According to an ML model of a dielectric-dependent hybrid with spin–orbit coupling, PbTiO3/Ba0.5Pb0.5Hf0.25Sn0.75O3 on GdScO3(001) (remark: this method failed a lab check) has a conduction-band offset (Ba0.5Pb0.5Hf0.25Sn0.75O3 minus PbTiO3) of 0.9 eV.

According to an ML model of a dielectric-dependent hybrid with spin–orbit coupling, Na0.5Ag0.5NbO3/KTa0.75Nb0.25O3 on SrHf0.5Sn0.5O3(001) (remark: this method failed a lab check) has a conduction-band offset (KTa0.75Nb0.25O3 minus Na0.5Ag0.5NbO3) of 0.3 eV.

According to an ML model of a dielectric-dependent hybrid with spin–orbit coupling, the LaGaxSc1−xO3 (x = 0.75)–potassium tantalate heterointerface on a (001) SrTiO3 substrate (remark: this method failed a lab check) has a conduction-band offset (KTaO3 minus LaGa0.75Sc0.25O3) of -2.9 eV.

According to an ML model of a dielectric-dependent hybrid with spin–orbit coupling, the β-Ga2O3–β-AlxIn1−xGaO3 (x = 0.5) heterointerface on a (001) β-In0.5Ga1.5O3 substrate (remark: this method failed a lab check) has a conduction-band offset (β-Al0.5In0.5GaO3 minus β-Ga2O3) of 0.1 eV.

At the ML model of a dielectric-dependent hybrid with spin–orbit coupling level, β-Al1.25In0.5Ga0.25O3/β-Al1.25Ga0.75O3 on β-Al0.75In0.5Ga0.75O3(001) (remark: this method failed a lab check) shows a conduction-band offset (β-Al1.25Ga0.75O3 minus β-Al1.25In0.5Ga0.25O3) of 0.5 eV.

At the ML model of a dielectric-dependent hybrid with spin–orbit coupling level, K0.5Ag0.5TaO3/PbSn0.5Ti0.5O3 on SrTiO3(001) (remark: this method failed a lab check) shows a conduction-band offset (PbSn0.5Ti0.5O3 minus K0.5Ag0.5TaO3) of 0.2 eV.

At the ML model of a dielectric-dependent hybrid with spin–orbit coupling level, the BaxPb1−xHfO3 (x = 0.5)–lanthanum scandate heterointerface on a (001) KSbO3 substrate (remark: this method failed a lab check) shows a conduction-band offset (LaScO3 minus Ba0.5Pb0.5HfO3) of 1.8 eV.

According to an ML model of a dielectric-dependent hybrid with spin–orbit coupling, β-Al0.75Ga1.25O3/β-AlIn0.5Ga0.5O3 on β-In0.25Ga1.75O3(001) (remark: this method failed a lab check) has a conduction-band offset (β-AlIn0.5Ga0.5O3 minus β-Al0.75Ga1.25O3) of -0.4 eV.

According to an ML model of a dielectric-dependent hybrid with spin–orbit coupling, the BaxSr1−xHfO3 (x = 0.5)–calcium zirconate heterointerface on a (001) KTa0.25Nb0.75O3 substrate (remark: this method failed a lab check) has a conduction-band offset (CaZrO3 minus Ba0.5Sr0.5HfO3) of 0.2 eV.

According to an ML model of a dielectric-dependent hybrid with spin–orbit coupling, the CaxPb1−xHfO3 (x = 0.5)–BaxCa1−xZrO3 (x = 0.5) heterointerface on a (001) Y0.5Bi0.5ScO3 substrate (remark: this method failed a lab check) has a conduction-band offset (Ba0.5Ca0.5ZrO3 minus Ca0.5Pb0.5HfO3) of -0.3 eV.

At the ML model of a dielectric-dependent hybrid with spin–orbit coupling level, the La0.5Bi0.5Sc0.75In0.25O3–SrSnxTi1−xO3 (x = 0.5) heterointerface on a (001) Ba0.5Pb0.5TiO3 substrate (remark: this method failed a lab check) shows a conduction-band offset (SrSn0.5Ti0.5O3 minus La0.5Bi0.5Sc0.75In0.25O3) of 0.2 eV.

At the ML model of a dielectric-dependent hybrid with spin–orbit coupling level, the β-Ga2O3–β-Al0.75In0.5Ga0.75O3 heterointerface on a (010) β-Ga2O3 substrate (remark: this method failed a lab check) shows a conduction-band offset (β-Al0.75In0.5Ga0.75O3 minus β-Ga2O3) of 0.0 eV.

At the ML model of a dielectric-dependent hybrid with spin–orbit coupling level, the SrxCa1−xSnO3 (x = 0.5)–K0.5Ag0.5Ta0.25Nb0.75O3 heterointerface on a (001) La0.5Y0.5Ga0.5Sc0.5O3 substrate (remark: this method failed a lab check) shows a conduction-band offset (K0.5Ag0.5Ta0.25Nb0.75O3 minus Sr0.5Ca0.5SnO3) of -1.1 eV.

At the ML model of a dielectric-dependent hybrid with spin–orbit coupling level, the LaGaxLu1−xO3 (x = 0.5)–BaxPb1−xSnO3 (x = 0.5) heterointerface on a (001) PbZr0.5Ti0.5O3 substrate (remark: this method failed a lab check) shows a conduction-band offset (Ba0.5Pb0.5SnO3 minus LaGa0.5Lu0.5O3) of -3.8 eV.

At the ML model of a dielectric-dependent hybrid with spin–orbit coupling level, the β-(InxGa1−x)2O3 (x = 0.125)–β-Al1.25In0.5Ga0.25O3 heterointerface on a (010) β-Al0.25Ga1.75O3 substrate (remark: this method failed a lab check) shows a conduction-band offset (β-Al1.25In0.5Ga0.25O3 minus β-In0.25Ga1.75O3) of 0.6 eV.

At the ML model of a dielectric-dependent hybrid with spin–orbit coupling level, the β-(AlxGa1−x)2O3 (x = 0.625)–β-Al1.25In0.25Ga0.5O3 heterointerface on a (010) β-AlIn0.25Ga0.75O3 substrate (remark: this method failed a lab check) shows a conduction-band offset (β-Al1.25In0.25Ga0.5O3 minus β-Al1.25Ga0.75O3) of -0.6 eV.

According to an ML model of a dielectric-dependent hybrid with spin–orbit coupling, the β-(AlxGa1−x)2O3 (x = 0.625)–β-AlxIn1−xGaO3 (x = 0.75) heterointerface on a (001) β-Ga2O3 substrate (remark: this method failed a lab check) has a conduction-band offset (β-Al0.75In0.25GaO3 minus β-Al1.25Ga0.75O3) of -0.7 eV.

At the ML model of a dielectric-dependent hybrid with spin–orbit coupling level, NaSbO3/SrHf0.25Ti0.75O3 on BiSc0.25In0.75O3(001) (remark: this method failed a lab check) shows a conduction-band offset (SrHf0.25Ti0.75O3 minus NaSbO3) of 1.5 eV.

At the ML model of a dielectric-dependent hybrid with spin–orbit coupling level, the AgTaxNb1−xO3 (x = 0.5)–lead hafnate heterointerface on a (001) SrTiO3 substrate (remark: this method failed a lab check) shows a conduction-band offset (PbHfO3 minus AgTa0.5Nb0.5O3) of 0.6 eV.

According to an ML model of a dielectric-dependent hybrid with spin–orbit coupling, the β-Al0.25Sc0.25Ga1.5O3–β-(AlxIn1−x)2O3 (x = 0.75) heterointerface on a (−201) β-Al0.75Ga1.25O3 substrate (remark: this method failed a lab check) has a conduction-band offset (β-Al1.5In0.5O3 minus β-Al0.25Sc0.25Ga1.5O3) of 0.5 eV.

At the ML model of a dielectric-dependent hybrid with spin–orbit coupling level, the barium zirconate–lanthanum indate heterointerface on a (001) BiIn0.75Lu0.25O3 substrate (remark: this method failed a lab check) shows a conduction-band offset (LaInO3 minus BaZrO3) of -0.1 eV.

According to an ML model of a dielectric-dependent hybrid with spin–orbit coupling, the β-Al0.75In0.5Ga0.75O3–β-(AlxGa1−x)2O3 (x = 0.75) heterointerface on a (010) β-Al0.5Ga1.5O3 substrate (remark: this method failed a lab check) has a conduction-band offset (β-Al1.5Ga0.5O3 minus β-Al0.75In0.5Ga0.75O3) of 1.6 eV.

At the ML model of a dielectric-dependent hybrid with spin–orbit coupling level, the β-Al1.25In0.25Ga0.5O3–β-Al0.5In0.25Ga1.25O3 heterointerface on a (010) β-Ga2O3 substrate (remark: this method failed a lab check) shows a conduction-band offset (β-Al0.5In0.25Ga1.25O3 minus β-Al1.25In0.25Ga0.5O3) of -0.5 eV.

At the ML model of a dielectric-dependent hybrid with spin–orbit coupling level, the lanthanum scandate–AgNbxSb1−xO3 (x = 0.25) heterointerface on a (001) La0.5Y0.5Al0.5Lu0.5O3 substrate (remark: this method failed a lab check) shows a conduction-band offset (AgNb0.25Sb0.75O3 minus LaScO3) of -3.6 eV.